# A fitted model's guesses

With ML-DFT (r2SCAN), we obtain for a neutral vacant N site in Th5Ga2N3 (R-3m, No. 166) a change of the net moment by a vacancy of 0.001 μB.

Calculations on Ga5Si3N9 (Cmce, No. 64) with ML-DFT (r2SCAN) yield a magnetic moment of 0.000 μB/atom.

With ML-DFT (r2SCAN), we obtain for FeMnTaNi (F-43m, No. 216) a permittivity at 633 nm (ε1) of 5.2.

With ML-DFT (r2SCAN), we obtain for Sn2Am (I4/mcm, No. 140) a sunlight absorbed by an opaque piece of 36.3 %.